Rough figures, taken from calculations and perturbed at random

| crystal | symmetry | case | functional | remark | result |
|---|---|---|---|---|---|
| AlN | - | pair made of magnesium incorporated on the aluminum sublattice and gallium incorporated on the aluminum sublattice | approximate DFT-HSE06 | - | binding energy (positive if they attract) (Fermi level at the valence band's top) 0.04 eV |
| 4H-SiC | - | pair made of an oxygen interstitial defect and sulfur incorporated on the carbon sublattice | approximate DFT-HSE06 | - | binding energy (positive if they attract) (Fermi level at the conduction band's bottom) 1 eV |
| alpha-quartz SiO2 | P3221, #154 | pair made of tin incorporated on the silicon sublattice and sulfur incorporated on the oxygen sublattice | approximate DFT-HSE06 | - | binding energy (positive if they attract) (between neutral defects) 1.07 eV |
| Ge | - | pair made of a fluorine interstitial defect and carbon on a lattice site | approximate DFT-HSE06 | - | binding energy (positive if they attract) (C_Ge(0) + F_i(-1) → C_Ge–F_i(-1)) 0.32 eV |
| m-HfO2 | - | pair made of lutetium incorporated on the hafnium sublattice and lutetium incorporated on the hafnium sublattice | approximate DFT-HSE06 | the host may rearrange around Lu_Hf–Lu_Hf(0) | binding energy (positive if they attract) (between neutral defects) 1.37 eV |
| GaN | - | pair made of a fluorine interstitial defect and lithium incorporated on the gallium sublattice | approximate DFT-HSE06 | Li_Ga–F_i can rearrange into a lower defect; F_i can rearrange into a lower defect | binding energy (positive if they attract) (Fermi level at mid-gap) 0.84 eV |
| monoclinic ZrO2 | - | oxygen divacancy | approximate DFT-HSE06 | - | binding energy (positive if they attract) (v_O(0) + v_O(+1) → v_O–v_O(+1)) 0.09 eV |
| MgO | - | pair made of nitrogen incorporated on the oxygen sublattice and nitrogen incorporated on the oxygen sublattice | approximate DFT-HSE06 | - | binding energy (positive if they attract) (Fermi level at mid-gap) -0.34 eV |